SmAuCo (space group Pnma) was studied in ML-DFT (r2SCAN), where its plasma energy ħω_p equals 2.05 eV.
Within ML-DFT (r2SCAN), Rb4Be2SiSnO8 (space group P63mc) (remark: without LO-TO splitting) is found to have a top zone-centre optical mode of 1010 cm^-1.
Within ML-DFT (r2SCAN), LiHgAsS4 (space group I-4, No. 82) is found to have a high-frequency dielectric constant ε∞ (r2SCAN) of 5.72.
amorphous Si88B12 oxynitride with 24% N was studied in ML-DFT (r2SCAN) (remark: a learned potential made the glass), where its static dielectric constant equals 4.58.
Within ML-hybrid DFT (HSE06), NaYP2S6 (space group P-1, No. 2) is found to have a predicted energy gap of 3.51 eV.
Within ML-DFT (r2SCAN), W5Co6Si (space group P63/mcm, No. 193) is found to have a shear modulus G of 168 GPa.
Within ML-r2SCAN+rVV10, a neutral vacancy on the Cu sublattice (VCu) in GaCu3BiSb4Te6 (space group P-42m, No. 111) (Cu-rich) is found to have a defect formation enthalpy ΔHf of 0.08 eV.
An isolated Mn solute atom in Ir (space group Fm-3m, No. 225) was studied in ML-DFT (r2SCAN), where its solution energy relative to the elemental solute equals -0.92 eV.
Within ML-DFT (r2SCAN), amorphous 75.4In2O3·24.6SnO2 (remark: a learned potential made the glass) is found to have a static dielectric constant of 16.0.
Within ML-DFT (r2SCAN), the Li–Se antisite pair in Li4SeO5 (space group C2/c, No. 15) (charge: 0) is found to have an E_f (close antisite pair) of 4.03 eV.
Nb at the Th position (NbTh) in Ba2HfThO6 (space group P4mm, No. 99) (in the growth that favours it most) was studied in ML-r2SCAN with HSE06 band edges (remark: further charges may be stable), where its formation energy ΔEf with the Fermi level at the center of the bandgap equals 0.26 eV.
Within ML-r2SCAN+rVV10, the ThH2-type Pt2Si(101)–Y(0001) interface (remark: this method failed a lab check) is found to have a work of interfacial separation per unit area of 3.72 J/m².
Within ML-DFT (r2SCAN), Y9Co3Ir2Au (space group P21/m) is found to have a shear modulus G of 25.5 GPa.
amorphous In54Sn33Ge10Zn3 oxide was studied in ML-r2SCAN+rVV10 (remark: a learned potential made the glass), where its volumetric mass density equals 6.54 g cm⁻³.
Within ML-r2SCAN, quasi-harmonic to first order, Ti3N4 (space group I-43d, No. 220) is found to have an αV/3 at 300 K (r2SCAN) of 9.9 10⁻⁶/K.
Within ML-r2SCAN+rVV10, amorphous 72.6CaO-15.3B2O3-12.1La2O3 (mol%) (remark: a learned potential made the glass) is found to have a formation energy per atom (E_form) of -3.19 eV/atom.
AlGe2Se6 (space group C2/c, No. 15) was studied in ML-r2SCAN+rVV10, where its plasma energy ħω_p equals 1.37 eV.
K6FeSiAsP4(0001) (space group P3m1, No. 156) was studied in ML-DFT (r2SCAN), where its ionization potential (IP) equals 1.71 eV.
the TaIr3/AlN(10-10) interface was studied in ML-r2SCAN with HSE06 band edges (remark: this method failed a lab check), where its φBn equals 2.99 eV.
amorphous 54.3ZrO2-15.6Al2O3-30.1SiO2 (mol%) was studied in ML-r2SCAN+rVV10 (remark: a learned potential made the glass), where its modulus of elasticity in tension equals 116 GPa.
Within ML-hybrid DFT (HSE06), amorphous Ga10Ge26Si17Sb7Te40 (remark: a learned potential made the glass) is found to have a predicted Eg (without band tails) of 1.46 eV.
Within ML-DFT (r2SCAN), the Zr2Ag/4H-SiC(000-1) interface is found to have an areal energy density of the interface of 1.00 J/m².
CaGa2AgAu4 (space group Pban, No. 50) was studied in ML-DFT (r2SCAN), where its formation enthalpy equals -0.38 eV/atom.
Within ML-DFT (r2SCAN), amorphous 52.9SiO2-24.3Sc2O3-22.8Al2O3 (mol%) (remark: a learned potential made the glass) is found to have a static dielectric constant of 9.1.